These calculated values have been blurred a little, so none is exact.

Applied to B for Si in plane 3 (site 1, with 4 Si as neighbours) at a contact of amorphous Ti0.50Si0.50 on Si, sample 26, approximate HSE06 + SOC gives the shift of the electron barrier as 0.44 eV.
For a system consisting of Sn in a void of the film (site 2, with 2 Ti and 7 Si as neighbours) at a contact of amorphous Ti0.50Si0.50 on Si, sample 25, the approximate r2SCAN (VASP, relaxed, spin orbit: False) shift of the electron barrier is about 0.06 eV.
The approximate HSE06 + SOC value of the shift of the electron barrier for the boron dopant replacing silicon at film site 1, next to 3 Hf and 2 Si atoms, in sample 3 of an amorphous Hf₀.₅₀Si₀.₅₀ contact to silicon is 0.20 eV.
For substitutional C on Si site 2 (2 Ge and 2 Si neighbors) in layer 4 of the a-Ti₀.₆₂(Si,Ge)0.38/Si₀.₅Ge₀.₅ interface (sample 1), we find the approximate r2SCAN (VASP, relaxed) shift of the electron barrier to be 0.01 eV.
When Sb for Si in plane 5 (site 1, with 4 Si as neighbours) at a contact of amorphous Mo0.33Si0.67 on Si, sample 2 is treated with approximate HSE06 + SOC, the shift of the electron barrier is about -1.04 eV.
The entry for B for Si in plane 5 (site 2, with 4 Si as neighbours) at a contact of amorphous Ti0.50Si0.50 on Si, sample 1 records the approximate r2SCAN (VASP, relaxed, cutoff ev: 450) shift of the electron barrier as about 0.92 eV.
The approximate r2SCAN (VASP, relaxed) value of the shift of the electron barrier for the Sb-on-Ge defect in atomic layer 2 (site 3, next to 1 Ge and 3 Si atoms) of the Si₀.₅Ge₀.₅/amorphous Ti₀.₃₃(Si,Ge)0.67 junction, sample 1 is about -0.6 eV.
Density functional theory with approximate r2SCAN (VASP, relaxed) puts the shift of the electron barrier for C for Ge in plane 1 (site 3, with 1 Ti, 2 Ge and 1 Si as neighbours) at a contact of amorphous Ti0.33(Si,Ge)0.67 on Si0.5Ge0.5, sample 2 at -0.01 eV.
With exchange and correlation described by approximate HSE06 (Ansatz, unrelaxed), the shift of the electron barrier for Ga for Ge in plane 4 (site 3, with 1 Ge and 3 Si as neighbours) at a contact of amorphous Ti0.50(Si,Ge)0.50 on Si0.5Ge0.5, sample 4 is about 0.73 eV.
